P21/m HfSe3(001) on P63/mmc MoSe2(0001) by ML-r²SCAN+rVV10 with HSE06 band edges -> valence band offset ΔE_v (positive if lower in MoSe2) -0.36 eV
wurtz-stannite Cu2ZnSiS4(110) deposited on cubic TbNiSb(100) by ML-r²SCAN+rVV10 with HSE06 band edges (remark: 4f levels left out) -> valence band offset ΔE_v (positive if lower in TbNiSb) -1.41 eV
tetragonal PrSF(001) deposited on hexagonal K3P(0001) by ML-r²SCAN+rVV10 with HSE06 band edges (remark: 4f levels left out) -> valence band offset ΔE_v (positive if lower in K3P) -2.14 eV
P2/c InTaO4(110) on P63/mmc BN(0001) by ML-r²SCAN+rVV10 with HSE06 band edges -> valence band offset ΔE_v (positive if lower in BN) -1.40 eV
tetragonal Zn3P2(100) deposited on tetragonal AlGaAs2(001) [zincblende (100)] by ML-r²SCAN+rVV10 with HSE06 band edges -> valence band offset ΔE_v (positive if lower in AlGaAs2) 0.34 eV
cubic IrP3(100) deposited on tetragonal LiOH(001) by ML-r²SCAN+rVV10 with HSE06 band edges -> valence band offset ΔE_v (positive if lower in LiOH) 1.66 eV
orthorhombic BiF3(101) deposited on cubic Si(110), coincidence cell 2 by ML-r²SCAN+rVV10 with HSE06 band edges -> valence band offset ΔE_v (positive if lower in Si) -4.12 eV
tetragonal AcOBr(001) deposited on tetragonal SrWO4(001) by ML-r²SCAN+rVV10 with HSE06 band edges -> valence band offset ΔE_v (positive if lower in SrWO4) 0.95 eV